At the ML-r2SCAN level, orthorhombic Nb$_4$C$_3$ in Cmcm, #63 shows a free-carrier plasma frequency of 3.19 eV.
At the ML-r2SCAN+rVV10 level, the (100) surface of orthorhombic Cs$_2$SiSe$_4$ in Pnma, #62 shows an ionization energy of 4.37 eV.
At the ML-r2SCAN level, orthorhombic LiMo$_2$SbO$_8$ in Pbcm, #57 shows an ε$_∞$ (r2SCAN) of 4.42.
According to ML-r2SCAN, ScGe on 3C-SiC(110) has an energy per unit interface area of 1.84 J/m2.
At the ML-HSE06 with spin–orbit coupling level, a GaAs/Al$_{0.1875}$Ga$_{0.8125}$As$_{0.875}$P$_{0.125}$ heterostructure, strained to GaAs (110) (remark: this method failed a lab check) shows an E$_v$(first layer) - E$_v$(second layer) of 0.15 eV.
At the ML-HSE06 with spin–orbit coupling level, a CdTe/CdS$_{1-x}$Te$_x$ (x = 0.8125) heterostructure, strained to CdTe (001) (remark: this method failed a lab check) shows an E$_v$(first layer) - E$_v$(second layer) of 0.04 eV.
At the ML-r2SCAN level, amorphous SiO$_2$/HfO$_2$ with a mixed-oxide dipole layer (50% Pm, 50% Sm, 3.6×10¹⁴ cations/cm²) (remark: a learned potential made the glass; this method failed a lab check; the HfO2 is largely crystalline) shows a shift in threshold voltage of -0.530 V.
According to an ML model of an optimally tuned hybrid with spin-orbit coupling, tetragonal BaSrAlNbO$_6$ in P4/nmm, #129 has an estimated band-gap energy of 4.86 eV.
According to ML-HSE06, trigonal Co$_2$CuGe$_4$Se$_5$ in P$\bar{3}$m1, #164 has an estimated band-gap energy of 0.00 eV.
According to ML-r2SCAN, a MoTi/amorphous ZrO$_2$ stack, with 2 interfacial O atoms per nm² (remark: a learned potential made the glass; this method failed a lab check) has a Φ$_m$,eff of 3.79 eV.
According to ML-r2SCAN, a neutral S vacancy in TiSiS in P4/nmm (S-rich) has a formation energy of 3.34 eV.
According to ML-r2SCAN+rVV10, a neutral vacancy on the sodium sublattice in orthorhombic ordered NaI$_{0.25}$Cl$_{0.75}$ in Cmmm, #65 (sodium-rich environment) has a formation energy of 4.08 eV.
At the ML-r2SCAN+rVV10 level, the (210) surface of K4TlBr5 in I4/m shows a surface energy σ of 0.25 J/m2.
According to ML-r2SCAN, the (011) surface of orthorhombic Sr$_3$IrO$_5$ in Immm, #71 has a work function Φ of 2.20 eV.
At the ML-r2SCAN level, a dilute Mn solute in Ti in P63/mmc shows a heat of solution ΔH$_{sol}$ from the pure element of 0.12 eV.
According to ML-r2SCAN, N and O on each other's sites in Y2O2(SiN2) in P-3m1 (charge: 0) has an antisite pair formation energy (nearby sites) of 0.66 eV.
According to ML-r2SCANh, a neutral vacancy on the oxygen sublattice in monoclinic Sc$_2$Sn$_2$O$_7$ in C2/m, #12 (oxygen-rich environment) has a formation energy of 3.14 eV.
According to ML-r2SCAN+rVV10, Tb12Y2In3FeSe13 in P63/mmc has a ΔE$_f$ of -1.77 eV per atom.
At the ML-HSE06 level, tetragonal Zn$_3$W$_2$O$_9$ in P$\bar{4}$2m, #111 shows a static k value of 8.0.
According to ML-r2SCAN, a neutral S vacancy in Ba2ZnSnS4 in I-42m (S-rich) has a formation energy of 2.96 eV.
At the ML-r2SCAN+rVV10 level, monoclinic HgBiSb in P2$_1$/m, #11 shows a bulk elastic modulus of 29.2 GPa.
According to ML-r2SCAN with HSE06 band edges, a film of Ru on AlGaN$_2$ (0001) (remark: this method failed a lab check) has an electron Schottky barrier of 2.55 eV.
At the ML-PBEsol level, RbY3Co8 in R3m shows a bulk elastic modulus of 97 GPa.
At the ML-r2SCAN+rVV10 level, a-Se$_{73}$Ga$_{16}$Ge$_{11}$ (remark: a learned potential made the glass) shows a ρ of 4.39 g/cm³.
According to ML-HSE06 with spin–orbit coupling, an In$_x$Ga$_{1-x}$As (x = 0.9375)/In$_x$Al$_{1-x}$As (x = 0.0625) heterostructure, strained to Al$_{0.125}$Ga$_{0.875}$Sb (001) (remark: this method failed a lab check) has an E$_c$(second layer) - E$_c$(first layer) of 0.86 eV.
According to ML-r2SCAN, the (210) surface of orthorhombic Cd$_2$SiS$_2$O$_2$ in Pnma, #62 has an ionization energy of 6.52 eV.
At the ML-r2SCAN level, the (001) surface of TlBO2 in Pnma (from the bulk band edges) shows an ionization energy of 5.47 eV.
According to ML-HSE06, monoclinic MnNiO$_2$ in P2$_1$/m, #11 has a high-frequency dielectric constant ε$_∞$ of 5.10.
According to ML-r2SCAN, AgPtB in P-1 has an estimated band-gap energy of 0.00 eV.
According to ML-r2SCAN, monoclinic RaNa$_3$Al$_3$Si$_4$ in P2/c, #13 has an estimated band-gap energy of 0.15 eV.
According to ML-r2SCAN+rVV10 with HSE06 band edges, I4/mmm ZrAl3(101) on Ia-3 Tm2O3(110) (remark: this method failed a lab check; 4f levels left out) has an electron Schottky barrier of 1.38 eV.
According to ML-r2SCAN+rVV10, F-43m CdSe(111)A on Fd-3m C(110) (remark: this method failed a lab check) has a work of separation (WoS) of 1.10 J/m2.